# Learned estimates of DFT results for materials that may not exist (not simulated directly)

- Ba2PdAg2 in C2/m: ML-r²SCAN spectral width of the hyperbolic regime 0.000 eV
- rhombohedral Mo2C in R-3m: ML-r²SCAN spectral width of the hyperbolic regime 0.000 eV
- orthorhombic Y2InCd2 in Cmmm: ML-r²SCAN spectral width of the hyperbolic regime 0.000 eV
- tetragonal La2Ag4Ru3Ga in P-4m2: ML-r²SCAN spectral width of the hyperbolic regime 0.000 eV
- orthorhombic Sr2GaSi3 in Fmmm: ML-r²SCAN spectral width of the hyperbolic regime 0.000 eV
- tetragonal ScZrRu4 in P4/mmm: ML-r²SCAN spectral width of the hyperbolic regime 0.000 eV
- trigonal HfNbGeC in P-3m1: ML-r²SCAN spectral width of the hyperbolic regime 0.000 eV
- CrCu3Mo3PSe5 in P4mm: ML-r²SCAN spectral width of the hyperbolic regime 0.035 eV
- hexagonal TlTi3V3Se8 in P-6: ML-r²SCAN spectral width of the hyperbolic regime 0.000 eV
- tetragonal Ca5Fe3 in I4/mcm: ML-r²SCAN spectral width of the hyperbolic regime 0.000 eV
- CaNiIrAs2 in P4/nmm: ML-r²SCAN spectral width of the hyperbolic regime 0.000 eV
- tetragonal Ca5Zn2In in I4/mcm: ML-r²SCAN spectral width of the hyperbolic regime 0.000 eV
- orthorhombic Ca5NiSn2 in Pbam: ML-r²SCAN spectral width of the hyperbolic regime 0.000 eV
- tetragonal Sc4MoC4 in I4/m: ML-r²SCAN spectral width of the hyperbolic regime 0.000 eV
- orthorhombic CaPd2Bi3 in Cmcm: ML-r²SCAN spectral width of the hyperbolic regime 0.000 eV
- Ti6RuZn in P-6m2: ML-r²SCAN spectral width of the hyperbolic regime 0.000 eV
- tetragonal Sr2Ca2HfVSi4 in P4/mmm: ML-r²SCAN spectral width of the hyperbolic regime 0.001 eV
- orthorhombic Zr8Sc3Cu9 in Imm2: ML-r²SCAN spectral width of the hyperbolic regime 0.000 eV
- trigonal Li2Y6Mg7Ag9 in P-3m1: ML-r²SCAN spectral width of the hyperbolic regime 0.000 eV
- tetragonal ScPt4Al in I4/mmm: ML-r²SCAN spectral width of the hyperbolic regime 0.000 eV
- rhombohedral Zr2Ga4Ti in R-3m: ML-r²SCAN spectral width of the hyperbolic regime 0.000 eV
- orthorhombic LaF2Sn6 in Immm: ML-r²SCAN spectral width of the hyperbolic regime 0.074 eV
- rhombohedral CaSc3Au4 in R-3m: ML-r²SCAN spectral width of the hyperbolic regime 0.000 eV
- tetragonal Ni4GeZn5 in P4/mmm: ML-r²SCAN spectral width of the hyperbolic regime 0.000 eV